Estimates from a network trained on simulations for real and hypothetical materials:

ML-r2SCAN run on LaCu2Pd4Rh2 in P-3m1 finished: largest principal plasma frequency = 3.95 eV
ML-r2SCAN run on rhombohedral La4Rh9Ga5 in R-3m finished: largest principal plasma frequency = 3.99 eV
ML-r2SCAN run on triclinic Rh2Pd13 in P-1 finished: largest principal plasma frequency = 5.25 eV
ML-r2SCAN run on orthorhombic Al3CrSiNi5Ge in Pnma finished: largest principal plasma frequency = 3.15 eV
ML-r2SCAN run on hexagonal Ba2B3C15 in P6_3/mmc finished: largest principal plasma frequency = 4.33 eV
ML-r2SCAN run on tetragonal Ag4HfGa5 in P4/mmm finished: largest principal plasma frequency = 6.83 eV
ML-r2SCAN+rVV10 run on monoclinic Ca4W2Bi5 in P2/m finished: largest principal plasma frequency = 5.07 eV
ML-r2SCAN run on orthorhombic SrScCo6B4 in Pmmm finished: largest principal plasma frequency = 3.36 eV
ML-r2SCAN run on monoclinic Ba6In3Ni4Ge5Bi2 in Pm finished: largest principal plasma frequency = 2.74 eV
ML-r2SCAN run on tetragonal Sn7Co2S2 in P4/nmm finished: largest principal plasma frequency = 3.68 eV
ML-r2SCAN+rVV10 run on monoclinic BBi4 in C2/m finished: largest principal plasma frequency = 4.58 eV
ML-r2SCAN+rVV10 run on monoclinic Ba3PtAs in P2_1/m finished: largest principal plasma frequency = 1.86 eV
ML-r2SCAN run on Mn16V2Ru11Pt3 in P-1 finished: largest principal plasma frequency = 2.83 eV
ML-r2SCAN run on BaSrCu in I4mm finished: largest principal plasma frequency = 3.55 eV
ML-r2SCAN run on CaAgCu in P63/mmc finished: largest principal plasma frequency = 6.25 eV
ML-r2SCAN run on Eu16MnZn4Ni7 in Cmm2 finished: largest principal plasma frequency = 1.53 eV
ML-r2SCAN run on Li5Y21Cu7Si21Rh14 in Cmmm finished: largest principal plasma frequency = 3.28 eV
ML-r2SCAN run on tetragonal WO2Zn in P4/mmm finished: largest principal plasma frequency = 5.33 eV
ML-r2SCAN run on hexagonal YHf6Sn6 in P6/mmm finished: largest principal plasma frequency = 3.32 eV
ML-r2SCAN run on orthorhombic Zr2Rh2Zn in Immm finished: largest principal plasma frequency = 5.01 eV
ML-r2SCAN run on trigonal Mg3ScGa3SiMo2 in P3m1 finished: largest principal plasma frequency = 3.70 eV
ML-r2SCAN run on tetragonal NbRh5Si in P4/mmm finished: largest principal plasma frequency = 5.23 eV
ML-r2SCAN run on monoclinic MnAlFe4Si3N in Pm finished: largest principal plasma frequency = 2.25 eV
ML-r2SCAN run on rhombohedral Mg32Bi3PtAu8 in R-3m finished: largest principal plasma frequency = 4.07 eV